Learned estimates of DFT results for materials that may not exist.

Formula, Space group, Case, Theory, Ionization potential [eV]
Ba₂Ti₃O₈, P2/m, "(001) face, from the bulk band edges", ML-DFT (r2SCAN), 4.5
HgP₂, P4₃2₁2, "(103) face, from the bulk band edges", ML-hybrid DFT (HSE06), 5.5
Ra(N₃)₂, C2, "(201̄) face, from the bulk band edges", ML-DFT (r2SCAN), 6.0
ordered Ga₀.₈₇₅In₀.₁₂₅As, F4̄3m, "(100) face, from the bulk band edges", ML-hybrid DFT (HSE06), 4.9
EuSbO₂Br, Cmcm, "(001) face, from the bulk band edges", ML-hybrid DFT (HSE06), 4.8
Y3AlO6, Cmc21, "(010) surface, from the bulk band edges", ML-DFT (r2SCAN), 7.2
CdGeO3, C2/c, "(001) surface, from the bulk band edges", ML-hybrid DFT (HSE06), 7.8
AlSiS3, R-3, "(11-23) surface, from the bulk band edges", ML-hybrid DFT (HSE06), 6.9